At the ML-r2SCAN+rVV10 level, Co (0001) on top of CaMoO₄ (112) (remark: this method failed a lab check) shows a work of separation of 0.9 J m-2. According to ML-HSE06 with spin–orbit coupling, the In₀.₅Al₀.₅As₀.₉₃₇₅P₀.₀₆₂₅–In₀.₀₆₂₅Al₀.₄₃₇₅Ga₀.₅Sb heterointerface, strained to GaAs (001) (remark: this method failed a lab check) has a conduction band offset (In₀.₀₆₂₅Al₀.₄₃₇₅Ga₀.₅Sb relative to In₀.₅Al₀.₅As₀.₉₃₇₅P₀.₀₆₂₅) of 0.0 eV. According to ML-r2SCAN meta-GGA, rhombohedral ordered Mg₀.₇₅Zn₀.₂₅ (R3m) has an intrinsic resistivity at 300 K of 10 μΩ cm. At the ML-r2SCAN meta-GGA level, Hf3Ti2VAs2Se13 (P1) shows a conduction-band effective mass of 1.9 m0. According to ML-r2SCAN+rVV10, triclinic Fe₅O₉ (P1̄) has an E_f of -1.5 eV atom⁻¹. According to ML-r2SCAN+D4, the rhombohedral CaCu₃S₃ (145̄0) surface (R3̄) has an E_surf of 0.5 J m-2. At the ML-r2SCAN meta-GGA level, tetragonal Fe₄Mn₃Ni (I4/mmm) shows a bulk modulus K of 133 GPa. At the ML-r2SCAN+rVV10 with HSE06 band edges level, hexagonal MoSe₂ (0001) on top of zinc-blende AlN (110) shows a valence band offset (MoSe₂ relative to AlN) of 1.6 eV. According to ML-r2SCAN+rVV10, non-crystalline B₄₁H₃₉Si₂₀ (1.297 g/cm3) (remark: a learned potential made the glass) has an elastic modulus (E) of 35 GPa. According to ML-r2SCAN+rVV10, triclinic C₁₇H₁₃ClN₄Ru (P1̄) has an effective mass of a hole (m*_h) of 15 m0. At the ML-r2SCAN meta-GGA level, the ErSi/Ga₂AsSb (001) interface shows an interfacial energy γ of -0.1 J m-2. According to ML-RPBE, the (20-21) surface of Pt2PbBi (P-6m2) has an E_ad of O using RPBE of 1.7 eV.